a-Sn0.79Ga0.12Al0.09O1.9 was studied in ML-r²SCAN+rVV10 (remark: a learned potential made the glass), where its formation energy equals -1.87 eV/atom.